{"compound": "Sc₃Ru₃BP₂", "space_group": "P-62m, hexagonal", "method": "ML-r2SCAN", "elastic constant (C13) [GPa]": 118}
{"compound": "Ta₉Ga₄SiW₄C₅", "space_group": "P-6m2, hexagonal", "method": "ML-r2SCAN", "absorption of a small sphere in water (400 to 700 nm) [μm²/μm³]": 11.4}
{"compound": "PdCF6", "space_group": "R-3", "system": "at 300 K", "method": "ML-r2SCAN", "median lifetime (heat carriers) [ps]": 7.0}
{"compound": "GaCu₂O₂(AsO₄)", "space_group": "Pnma, orthorhombic", "method": "ML-HSE06", "refractive index": 1.91}
{"compound": "Lu₂NiP₂", "space_group": "P-4m2, tetragonal", "method": "ML-r2SCAN", "interband ε2 (3 eV)": 10.2}
{"compound": "CuZn₃O₄", "space_group": "Pmn2₁, orthorhombic", "method": "ML-r2SCAN", "largest clamped film e31f [C/m²]": 1.15}
{"compound": "SrPtInGe₂", "space_group": "I-4m2, tetragonal", "method": "ML-r2SCAN", "unscreened plasma energy of free electrons [eV]": 4.20}
{"compound": "Y4SeS5", "space_group": "Immm", "method": "ML-r²SCAN + SOC", "r2SCAN gap with the coupling [eV]": 0.79}
{"compound": "Si₂Ge₂Se₃S₃O₂", "space_group": "Cm, monoclinic", "method": "ML-r2SCAN", "mean sound speed [km/s]": 2.05}
{"compound": "C4Ir", "space_group": "R-3m", "method": "ML-r2SCAN", "permittivity at 633 nm (ε1)": -0.7}
{"compound": "β-CuSe", "method": "ML-r2SCAN", "colour CIELAB (L*)": 55.8}
{"compound": "R-3m CdCl2(0001) on Pmc21 AlGaN2(100) [wurtzite (11-20)]", "method": "ML-r²SCAN+rVV10", "shortest distance across [Å]": 2.96}